Neural-network predictions for known or invented materials.

We ran ML-RPBE on Ga₄Co₃Fe(001) surface (P4/mmm) and found that its adsorption energy of OH by RPBE is -0.4 eV.
When Ni3Co on amorphous HfO2 is calculated with ML-r2SCAN meta-GGA (remark: a learned potential made the glass), the unrelaxed work of separation is 2.0 J/m².
We ran ML-r2SCAN meta-GGA on a neutral Al vacancy in Al₃Ni₂Ta (P4̄2m) (in the aluminum-rich limit) and found that its defect formation energy is 2.7 eV.
We ran ML-r2SCAN meta-GGA on AuAgLaCa (F4̄3m) and found that its energy of formation is -0.6 eV/atom.
We ran ML-r2SCAN meta-GGA on the (201) surface of Ca15SnO4F24 (Cm) and found that its surface energy is 0.5 J/m2.
We ran ML-HSE06+SOC on the junction between Ga₀.₉₃₇₅Al₀.₀₆₂₅N and Al₀.₇₅In₀.₂₅N, coherently strained to (0001)-oriented Al₀.₅Ga₀.₅N (remark: this method failed a lab check) and found that its electron barrier from the first layer into the second is -0.1 eV.
When the junction between In₀.₉₃₇₅Ga₀.₀₆₂₅As₀.₂₅P₀.₇₅ and Si₀.₄₃₇₅Ge₀.₅Sn₀.₀₆₂₅, coherently strained to (110)-oriented Si₀.₀₆₂₅Ge₀.₉₃₇₅ is calculated with ML-HSE06+SOC (remark: this method failed a lab check), the hole barrier from the first layer into the second is -0.3 eV.
When I4/mmm NbPd3(112) on P42/mnm SnO2(100), fit 3 is calculated with ML-r²SCAN+rVV10 with HSE06 band edges (remark: this method failed a lab check), the electron barrier is -0.2 eV.
When amorphous Si-doped Ga₂O₃ (13 cation % Si) is calculated with ML-r²SCAN+rVV10 (remark: a learned potential made the glass), the density is 4.8 g/cm³.
We ran ML-r2SCAN meta-GGA on Cr₃NaTe₃ (P6₃/m) (absolute temperature 300 K) and found that its isotopically pure lattice thermal conductivity is 1.2 W/(m K).
We ran ML-r2SCAN meta-GGA on a neutral Pd vacancy in Ho7Sb6Pd19 (P63mc) (Pd-rich) and found that its defect formation energy is 0.5 eV.
When amorphous Al₁₈.₉B₁₆.₉Si₃.₅O₆₀.₇ is calculated with ML-r²SCAN+rVV10 (remark: a learned potential made the glass), the density is 2.5 g/cm³.
When Na₆O₅PCl (P3̄m1) is calculated with ML-r2SCAN meta-GGA, the electronic permittivity is 2.4.
When the (110) surface of MgHfPdIn (F-43m) is calculated with an ML model of the study of adsorption in HSE06 (starting from r²SCAN's structures), the adsorption energy of C by HSE06 is 2.0 eV.
When MgHf₃N(110) surface (Cmcm) is calculated with ML-r2SCAN meta-GGA, the surface energy is 1.8 J/m2.
We ran ML-r2SCAN meta-GGA on Au₄Ba₅Ge (P4/mmm) and found that its energy of formation is -0.7 eV/atom.
When InNi₂Y₂ (P4/mbm) is calculated with ML-r2SCAN meta-GGA, the plasma frequency is 3.8 eV.
We ran ML-HSE06+SOC on In0.4375Ga0.5625As/InP on GaAs0.5P0.5(110) (remark: this method failed a lab check) and found that its electron barrier from the first layer into the second is 0.0 eV.
When a tetragonal Cs₂HgO₂(001)/cubic silver chloride (100) heterostructure is calculated with ML-r²SCAN+rVV10 with HSE06 band edges, the valence offset (film less substrate) is 1.1 eV.
We ran ML-HSE06+SOC on the junction between indium phosphide and GaSb₀.₇₅As₀.₂₅, coherently strained to (110)-oriented GaAs (remark: this method failed a lab check) and found that its electron barrier from the first layer into the second is 0.2 eV.
When largely disordered Zr₃Ca in contact with amorphous hafnium oxide is calculated with ML-r2SCAN meta-GGA (remark: a learned potential made the glass; this method failed a lab check), the effective work function is 3.4 eV.
We ran ML-HSE06 hybrid DFT on the (100) surface of GaHfMoO6 (P42nm) (from the bulk band edges) and found that its ionization energy is 7.6 eV.
We ran ML-r²SCAN with HSE06 band edges on the interface between dinickel boride and gallium nitride (101̄0) (remark: this method failed a lab check) and found that its electron barrier is 0.9 eV.
We ran ML-r²SCAN+rVV10 on orthorhombic Ca₃VN₃(001) with a triclinic In₄Sn₃O₁₂(001) overlayer (remark: this method failed a lab check) and found that its work of separation is 2.4 J/m².
When osmium(0001) on top of sodium tantalate (001) (orthorhombic perovskite type) is calculated with ML-r²SCAN+rVV10 with HSE06 band edges, the electron barrier is 0.6 eV.
When AlAs0.1875P0.8125/In0.25Ga0.75P0.5Sb0.5 on Si(110) is calculated with ML-HSE06+SOC (remark: this method failed a lab check), the hole barrier from the first layer into the second is -1.6 eV.
We ran ML-r²SCAN+rVV10 on half-Heusler LiAlGe(110) with a bcc niobium(110) overlayer (remark: this method failed a lab check) and found that its work of separation is 2.7 J/m².
When iridium oxide (110)/hafnium diselenide monolayer is calculated with ML-r²SCAN+rVV10, the unrelaxed work of separation is 0.4 J/m².
When thallium(0001) on top of calcium fluoride (111) (fluorite type) is calculated with ML-r²SCAN+rVV10 with HSE06 band edges, the electron barrier is 3.2 eV.
We ran ML-r2SCAN meta-GGA on amorphous W₁₈.₃Sn₉O₇₂.₈ (remark: a learned potential made the glass) and found that its static dielectric constant is 11.
We ran ML-r²SCAN+rVV10 on Nb₂CS₂/MoSSe monolayer (S side down) and found that its unrelaxed work of separation is 0.3 J/m².
When a neutral Ti vacancy in HfTi2Nb3 (P3m1) (Ti-rich) is calculated with ML-r2SCAN meta-GGA, the defect formation energy is 2.2 eV.